Approximate values from a learned model for real and hypothetical materials (not simulated directly)

crystal  space group  method  direct absorption at 589 nm [per μm]
orthorhombic K4Mg2MnSe5  Ibam  ML-r2SCAN+rVV10 shifted to the HSE06 gap  0.0
trigonal SbScGe2O8  P-3m1  ML-r2SCAN shifted to the HSE06 gap+SOC  0.0